Estimated by a model fitted to DFT

{"compound": "HfZrO4", "space_group": "Pc", "system": "La on Zr's site next to Li on Hf's site, an ordered alloy", "method": "ML-estimated HSE06", "complex binding energy (positive if bound) for La_Zr[0] + Li_Hf[0] ⇌ (La_Zr–Li_Hf)[0] [eV]": 1.48}
{"compound": "HfO2", "space_group": "Pca21", "system": "I on O's site next to interstitial Cu", "method": "estimated HSE06", "complex binding energy (positive if bound) for neutral defects [eV]": 1.49}
{"compound": "4H-SiC", "space_group": "P63mc", "system": "Al on Si's site next to interstitial Cu", "method": "ML-estimated HSE06", "complex binding energy (positive if bound) for EF at the VBM [eV]": 0.69}
{"compound": "monoclinic gallium oxide", "system": "nearest-neighbor Mg_Ga–Sb_Ga pair", "method": "estimated HSE06", "complex binding energy (positive if bound) for Mg_Ga[-1] + Sb_Ga[+2] ⇌ (Mg_Ga–Sb_Ga)[+1] [eV]": 0.91}